ML estimates for known or invented materials (not simulated directly).

| crystal | space group | theory | optical absorption per unit volume of a small spherical particle in water between 400 and 700 nm [μm²/μm³] |
|---|---|---|---|
| AlCuSr | Imma, no. 74 | ML-r2SCAN meta-GGA | 24.6 |
| Ti3Mg2Fe | P4/mmm | ML-r2SCAN meta-GGA | 14.4 |
| ScMg$_2$Ba | R$\bar{3}$m, no. 166 | ML-r2SCAN meta-GGA | 25.9 |
| CaMg14Bi | Amm2 | ML-r2SCAN meta-GGA | 8.67 |
| LaPSiN | P4/nmm, no. 129 | ML-r2SCAN meta-GGA | 10.6 |
| OsAcPO | P4/nmm, no. 129 | ML-r2SCAN meta-GGA | 12.2 |
| FeSc$_2$Ti$_3$ | P4/mmm, no. 123 | ML-r2SCAN meta-GGA | 14.3 |
| Ga$_2$Zr$_9$Sc | P4/mmm, no. 123 | ML-r2SCAN meta-GGA | 14.4 |
| AlZn$_2$Pd$_4$Sr | R$\bar{3}$m, no. 166 | ML-r2SCAN meta-GGA | 30.9 |
| SnAgHf$_{14}$Li$_3$N | P$\bar{4}$m2, no. 115 | ML-r2SCAN meta-GGA | 16.2 |
| SnHfTa | P6$_3$/mmc, no. 194 | ML-r2SCAN meta-GGA | 13.0 |
| PdErN | P6$_3$/mmc, no. 194 | ML-r2SCAN meta-GGA | 17.7 |
| Zr$_3$CS$_3$ | P2$_1$/m, no. 11 | ML-r2SCAN meta-GGA | 15.5 |
| Ba2Sr3Mg11In4Ga8 | P4/mmm | ML-r2SCAN meta-GGA | 14.3 |
| Al$_4$NiBa | Pmma, no. 51 | ML-r2SCAN meta-GGA | 13.0 |
| GaPd$_4$Y$_3$ | P4/mmm, no. 123 | ML-r2SCAN meta-GGA | 28.3 |